Ti₂Pd on an AlGaN₂(0001) substrate was studied in ML-r2SCAN with HSE06 band edges (remark: this method failed a lab check), where its n-type barrier height equals 0.9 eV.
The Mg(Y) defect in NO₃ScY₂ (No. 160) was studied in ML-r2SCAN with HSE06 band edges (remark: further charges may be stable), where its trap level E_t − E_v (0/−1) equals 0.7 eV.
A (100)-oriented surface of SbSr₄Zn₃ (No. 139) was studied in ML-r2SCAN, where its work function φ equals 2.9 eV.
Within ML-r2SCAN+rVV10 with HSE06 band edges, TiSe₂(0001) (P3̄m1) deposited on Ba₂ZnBi₂(010) (Ibam) (remark: this method failed a lab check) is found to have an n-type barrier height of 0.5 eV.
the interface between Mo₃Be and a-Al₂O₃ was studied in ML-r2SCAN (remark: a learned potential made the glass), where its work of separation with slabs frozen at the interface geometry equals 2.3 J/m^2.
Within ML-r2SCAN, As₄CaNi₆ (No. 187) is found to have an electrical resistivity at 300 K of 42 uOhm cm.
Within ML-r2SCAN+U, a (100)-oriented surface of Bi₂MgO₄ (No. 12) is found to have an ionization potential of 5.0 eV.
Within ML-r2SCAN+rVV10, a (001)-oriented surface of La₃S₄Sb (No. 121) is found to have an ionization potential of 4.9 eV.